Estimates from a network trained on simulations for possibly hypothetical materials (not first-principles results)

Calculations on In2Nb4O11 (R-3c) with ML-r²SCAN yield a Fröhlich coupling constant α for electrons of 2.90.

With ML-r2SCAN+rVV10 and r2SCAN, we obtain for Sr<sub>2</sub>MgSbAs (Cmc2<sub>1</sub>) a Fröhlich coupling constant α for electrons of 0.85.

Calculations on KNaH4N2 (P-4) with ML-r²SCAN yield a Fröhlich coupling constant α for electrons of 3.66.

With ML-r2SCAN+rVV10 and r2SCAN, we obtain for NaBaBi intermetallic (P-62m) a Fröhlich coupling constant α for electrons of 0.45.

Calculations on LaScO3 (Pm-3m) with ML-r²SCAN yield a Fröhlich coupling constant α for electrons of 2.95.

Calculations on Ga<sub>2</sub>MoO<sub>6</sub> (gallium molybdenum oxide) (R-3c) with ML-r²SCAN yield a Fröhlich coupling constant α for electrons of 2.09.

With ML-r2SCAN+rVV10 and r2SCAN, we obtain for AgMn<sub>2</sub>YSe<sub>4</sub> (silver manganese yttrium selenide) (Cm) a Fröhlich coupling constant α for electrons of 1.58.

Calculations on Ac<sub>4</sub>Bi<sub>2</sub>S<sub>9</sub> (actinium bismuth sulfide) (P-43m) with ML-r2SCAN+rVV10 and r2SCAN yield a Fröhlich coupling constant α for electrons of 1.78.

Calculations on CuBi(NO<sub>4</sub>)Cl<sub>2</sub> (P2<sub>1</sub>2<sub>1</sub>2<sub>1</sub>) with ML-r²SCAN yield a Fröhlich coupling constant α for electrons of 9.7.

With ML-r²SCAN, we obtain for RbSrIO<sub>6</sub> (P312) a Fröhlich coupling constant α for electrons of 4.0.

Calculations on CaYAuTe<sub>2</sub>O (Cmcm) with ML-r2SCAN+rVV10 and r2SCAN yield a Fröhlich coupling constant α for electrons of 1.21.

Calculations on Hf<sub>3</sub>PSeN<sub>5</sub> (P2<sub>1</sub>) with ML-r²SCAN yield a Fröhlich coupling constant α for electrons of 1.21.

With ML-r2SCAN+rVV10 and r2SCAN, we obtain for K<sub>3</sub>SiS<sub>3</sub> (C2/m) a Fröhlich coupling constant α for electrons of 3.18.

Calculations on HgWO3F2 (P21/m) with ML-r²SCAN yield a Fröhlich coupling constant α for electrons of 4.5.

Calculations on FrNaTe (francium sodium telluride) (P4/nmm) with ML-r2SCAN+rVV10 and r2SCAN yield a Fröhlich coupling constant α for electrons of 1.54.

Calculations on As2 Cs1 O8 Ta1 (C2/m) with ML-r²SCAN yield a Fröhlich coupling constant α for electrons of 4.8.

Calculations on LiSc(SeO<sub>4</sub>)<sub>2</sub> (I-4) with ML-r²SCAN yield a Fröhlich coupling constant α for electrons of 3.8.

Calculations on Ga<sub>2</sub>AlAsO<sub>3</sub> (Cm) with ML-r2SCAN+rVV10 and r2SCAN yield a Fröhlich coupling constant α for electrons of 0.76.

With ML-r2SCAN+rVV10 and r2SCAN, we obtain for ordered Mg<sub>0.75</sub>Cd<sub>0.25</sub>S (P-3) a Fröhlich coupling constant α for electrons of 1.01.

With ML-r²SCAN, we obtain for KLa(CrO<sub>4</sub>)Cl<sub>2</sub> (P2<sub>1</sub>2<sub>1</sub>2<sub>1</sub>) a Fröhlich coupling constant α for electrons of 15.6.

With ML-r²SCAN, we obtain for CsBa<sub>4</sub>CuO<sub>4</sub>(GeO<sub>3</sub>)<sub>2</sub> (I-42m) a Fröhlich coupling constant α for electrons of 8.2.

Calculations on ZnAlAsSe (R3m) with ML-r²SCAN yield a Fröhlich coupling constant α for electrons of 0.288.

Calculations on Cd<sub>14</sub>Te<sub>2</sub>Se<sub>7</sub>S<sub>10</sub> (I222) with ML-r2SCAN+rVV10 and r2SCAN yield a Fröhlich coupling constant α for electrons of 0.74.

Calculations on ordered BeCu<sub>2</sub>SiTe<sub>0.5</sub>Se<sub>3.5</sub> (P3m1) with ML-r²SCAN yield a Fröhlich coupling constant α for electrons of 0.200.